# Surrogate-model predictions for real and hypothetical materials (not calculations)

crystal & space group & case & theory & remark & result \\
\hline
PtO(SeO4) & P21/c & - & ML-r2SCAN meta-GGA & - & static dielectric constant 9 \\
Sr$_7$Li$_9$Y$_7$Si$_7$B & P3m1 & - & ML-r²SCAN+rVV10 & - & predicted band gap 0.0 eV \\
YInO$_3$/BiScO$_3$ heterojunction grown on LaScO$_3$(001) & - & - & an ML model of a dielectric-dependent hybrid with spin–orbit coupling & this method failed a lab check & electron barrier from the first layer into the second -0.7 eV \\
RbScGeS$_3$ & P2$_1$/m & Ge-on-Sc antisite defect ($\mathrm{Ge_{Sc}}$) & ML-r²SCAN+rVV10 with HSE06 band edges & further charges may be stable & transition level above valence band (0/-1) 0.6 eV \\
Ta$_8$Nb$_{11}$Pd$_4$Pt$_9$ intermetallic & Pmmm & - & ML-r2SCAN meta-GGA & - & predicted band gap 0.0 eV \\
LaAgSe$_2$ (lanthanum silver selenide) & R$\bar{3}$m & Se_Ag–Ag_Se double antisite, charge: 0 & ML-r²SCAN+rVV10 & - & energy to exchange two nearby atoms 2.7 eV \\
CaMg$_7$Zn$_4$O$_{12}$ (calcium magnesium zinc oxide) & P3m1 & - & ML-r2SCAN meta-GGA & - & formation energy -2.5 eV/atom \\
NbH$_2$/InGaAs$_2$(110) interface & - & - & ML-r2SCAN meta-GGA & - & interface energy 1.1 J/m² \\